Learned estimates of DFT results

Task: estimate the ML-r2SCAN result for the (1 0 $\bar{1}$) YScSe$_3$ surface (space group C2, #5).
Answer: surface energy γ 0.5 J/m2

Task: estimate the ML-r2SCAN+rVV10 result for the (1 0 1) Cs$_2$SbH surface (space group Cmcm, #63).
Answer: surface energy γ 0.2 J/m2

Q: What does ML-r2SCAN+U give for the (10-10) surface of HgNi3O4 (space group P63/mmc)?
A: The surface energy γ is 1.0 J/m2.

Q: What does ML-r2SCAN+rVV10 give for the (100) surface of Ag4SbS8 (space group F-43m)?
A: The surface energy γ is 0.3 J/m2.

Task: estimate the ML-r2SCAN+rVV10 result for the (1 1 0) Cs$_6$KZr$_6$Bi$_{14}$ surface (space group I4mm, #107).
Answer: surface energy γ 0.4 J/m2

Task: estimate the ML-PBEsol result for the (012) surface of RuBeGe (space group Fdd2).
Answer: surface energy γ 2.1 J/m2

Q: What does ML-r2SCAN give for the (10-13) surface of PtBi (space group P63/mmc)?
A: The surface energy γ is 0.8 J/m2.

Q: What does ML-r2SCAN give for the (2 0 1) indium tellurate surface (space group Pnma, #62)?
A: The surface energy γ is 1.2 J/m2.

Task: estimate the ML-r2SCAN result for the (2 0 1) ZrNb$_2$Al$_2$ surface (space group P4/mbm, #127).
Answer: surface energy γ 2.1 J/m2

Q: What does ML-r2SCAN give for the (0 1 0) Lu$_3$WCo$_5$ surface (space group Imma, #74)?
A: The surface energy γ is 2.0 J/m2.

Task: estimate the ML-r2SCAN+rVV10 result for the (10$\bar{1}$1) Li$_2$CuSb surface (space group P6$_3$/mmc, #194).
Answer: surface energy γ 0.7 J/m2

Q: What does ML-r2SCAN give for the (1 1 1) Cd$_4$AuAs$_3$ surface (space group Pc, #7)?
A: The surface energy γ is 0.4 J/m2.

Q: What does ML-r2SCAN+rVV10 give for the (1 0 3) zinc aluminum selenide surface (space group I$\bar{4}$2m, #121)?
A: The surface energy γ is 0.7 J/m2.

Q: What does ML-r2SCAN+rVV10 give for the (0 0 1) C$_{24}$H$_{24}$I$_6$N$_{12}$O$_2$ surface (space group P$\bar{1}$, #2)?
A: The surface energy γ is 0.1 J/m2.

Q: What does ML-r2SCAN give for the (101) surface of Sc2V2Ni3O11 (space group Pbca)?
A: The surface energy γ is 1.1 J/m2.

Task: estimate the ML-r2SCAN result for the (11$\bar{2}$6) Ac$_2$CdSiO$_6$ surface (space group R$\bar{3}$, #148).
Answer: surface energy γ 1.1 J/m2

Q: What does ML-r2SCAN give for the (0 0 1) ScNbC$_2$ surface (space group I4$_1$/amd, #141)?
A: The surface energy γ is 1.6 J/m2.

Task: estimate the ML-r2SCAN result for the (0001) V$_7$W$_6$ surface (space group R$\bar{3}$m, #166).
Answer: surface energy γ 3.3 J/m2

Task: estimate the ML-r2SCAN result for the (0 2 3) titanium dioxide surface (space group Pbcn, #60).
Answer: surface energy γ 1.1 J/m2

Q: What does ML-r2SCAN give for the (3 1 0) RuTaO$_4$ surface (space group I4$_1$md, #109)?
A: The surface energy γ is 1.6 J/m2.

Task: estimate the ML-r2SCAN result for the (11$\bar{2}$3) Fe$_3$CoZn surface (space group R$\bar{3}$m, #166).
Answer: surface energy γ 2.3 J/m2

Task: estimate the ML-r2SCAN result for the (01-15) surface of Ca3(AsO4)2 (space group R-3m).
Answer: surface energy γ 0.8 J/m2

Q: What does ML-r2SCAN give for the (1 1 0) Pa$_3$Si$_2$C$_2$ surface (space group I4/mmm, #139)?
A: The surface energy γ is 1.3 J/m2.

Q: What does ML-r2SCAN give for the (11$\bar{2}$0) Sc$_7$C$_2$Se$_2$ surface (space group R$\bar{3}$c, #167)?
A: The surface energy γ is 1.1 J/m2.

Q: What does ML-r2SCAN+rVV10 give for the (1 0 2) TlCoZrSe$_3$ surface (space group P2$_1$/m, #11)?
A: The surface energy γ is 0.4 J/m2.

Q: What does ML-r2SCAN give for the (411) surface of Mg3InMn4 (space group Im-3m)?
A: The surface energy γ is 1.1 J/m2.

Task: estimate the ML-r2SCAN result for the (0 0 1) Hf$_3$CoIrCuMgSb$_2$ surface (space group Pm, #6).
Answer: surface energy γ 1.5 J/m2

Q: What does ML-r2SCAN give for the (1 0 0) Ca$_2$Cu$_3$InGe$_4$ surface (space group P$\bar{4}$m2, #115)?
A: The surface energy γ is 0.9 J/m2.

Q: What does ML-r2SCAN+rVV10 give for the (1 0 3) Ti$_2$MoIr surface (space group P4/mmm, #123)?
A: The surface energy γ is 3.1 J/m2.

Task: estimate the ML-r2SCAN+rVV10 result for the (1 0 0) ordered Mg$_{0.25}$Hg$_{0.75}$Te surface (space group Amm2, #38).
Answer: surface energy γ 0.2 J/m2

Q: What does ML-r2SCAN give for the (1 1 $\bar{3}$) ZrTi$_8$S$_6$ surface (space group P2/m, #10)?
A: The surface energy γ is 1.3 J/m2.

Task: estimate the ML-r2SCAN result for the (1 1 $\bar{3}$) Bi$_2$ZnPtO$_6$ surface (space group P2$_1$/c, #14).
Answer: surface energy γ 1.0 J/m2